Surrogate-model predictions

monoclinic HfO2, complex formed by a substitutional arsenic impurity at the hafnium site and a substitutional lanthanum impurity at the hafnium site (As(Hf)–La(Hf)) | ML-predicted HSE06 | E_b for neutral defects (isolated defects minus complex): 3.53 eV